Q: What does ML-DFT-r2SCAN give for Ni4RhAl (space group F-43m)?
A: The spin polarisation of current is 34 %.

Task: estimate the ML-DFT-r2SCAN result for VMnNi14 (space group P4/mmm).
Answer: spin polarisation of current 32 %